All values below are estimates from a machine-learned model of what the named method would give, not calculations or measurements. Some random noise has been added.

With exchange and correlation described by ML-estimated r2SCAN, the relaxed work of separation (impurity left on the energetically preferred surface) for In(101) on LiNbO3(11-20) (lithium niobate structure) with 3.7e14 Cl atoms per square centimetre trapped beneath the film (remark: not checked against measurements) is 0.6 J/m2.
When the TiAl(101)/La2SiO5(-101) (X1 oxyorthosilicate structure) interface with 12.4 atoms/nm² of O (remark: this method failed a lab check: a work of adhesion's change between two substrates) is treated with ML-estimated r2SCAN+rVV10, the work of adhesion (energy per area to part the interface into relaxed surfaces, leaving the impurity where the energy is lower) is 1.05 J/m².
The short answer is that the ML-estimated r2SCAN relaxed work of separation for the Au(111)-on-B-type pentoxide-type Nb2O5(111) interface carrying 4.0e14 atoms/cm² of C (remark: not checked against measurements) is 0.01 J/m2.
For a system consisting of the Nb(110)/anti-CdI2-type Ta2C(01-11) stack with 12.6 atoms of O per square nanometre between the layers (remark: this method has passed no lab check, and failed one on pairs that react), the ML-estimated r2SCAN+rVV10 interfacial work of separation is 2.7 J/m2.
The relaxed separation work for anti-CdI2-type Ta2C(01-12) covered first with 3.5 atoms/nm² of S and then with TiAl(101) (remark: this method has passed no lab check, and failed one on pairs that react), according to ML-estimated r2SCAN+rVV10, is 2.8 J/m2.
